LaZn5Ga2Se2S8 in P21 was studied in ML-r2SCAN+rVV10, where its energy of formation equals -1.04 eV per atom.
Ni3GeO8 in R-3m was studied in ML-PBE0, where its static permittivity equals 11.0.
Within ML-r2SCAN+rVV10, rhombohedral Bi2Te3 (0001)/tetragonal Cu2ZnGeSe4 (101) (remark: this method failed a lab check) is found to have a work of separation of 0.28 J/m².
a (10-10)-oriented TlAgHg2Te3 surface in P63/mmc was studied in ML-r2SCAN+rVV10, where its surface energy equals 0.31 J/m².
AsPtGa in P-6 was studied in ML-DFT (r2SCAN), where its shear modulus equals 34.6 GPa.
Within ML-hybrid DFT (HSE06), Ni substituting for Cu in Cu2CdGeTe2S2 in C2 (remark: further charges may be stable) is found to have a transition level above valence band (+1/0) of 0.43 eV.
the junction between In0.3125Ga0.6875As0.25Sb0.75 and InxAl1−xAs (x = 0.5) (substrate: GaSb(001)) was studied in ML-HSE06 + SOC (remark: this method failed a lab check), where its hole barrier from the first layer into the second equals 0.62 eV.
Within ML-r2SCAN with HSE06 band edges, a vacant Ag site in AgZn2AlO4 in I-42m (remark: further charges may be stable) is found to have a transition level above valence band (0/-1) of 1.10 eV.
a trigonal La2O2Se (01-11)/tetragonal CuGaSe2 (101) junction was studied in ML-r2SCAN+rVV10 with HSE06 band edges, where its valence offset (film less substrate) equals -0.46 eV.
a Ti3Si gate on a-ZrO2 was studied in ML-DFT (r2SCAN) (remark: a learned potential made the glass), where its unrelaxed work of separation equals 3.94 J/m².
amorphous Fe62N38 was studied in ML-DFT (r2SCAN) (remark: a learned potential made the glass; the modulus is about 15% above a fully relaxed glass's), where its Young's modulus equals 144 GPa.
Y6Zr2Sc4CuRu7 in Pmmm was studied in ML-DFT (r2SCAN), where its predicted band gap equals 0.00 eV.
Rb2Zr(IO3)6 in P21 was studied in ML-DFT (r2SCAN), where its hole mass equals 7.0 m_e.
HfZn2 on ZnO(10-10) was studied in ML-r2SCAN with HSE06 band edges (remark: this method failed a lab check), where its electron barrier equals -0.35 eV.
Within ML-DFT (r2SCAN), a (20-21)-oriented Cr4CP2 surface in P-62m is found to have a work function of 4.53 eV.
CaY2RbTe4 in P2/m was studied in ML-r2SCAN+rVV10, where its plasma frequency equals 2.96 eV.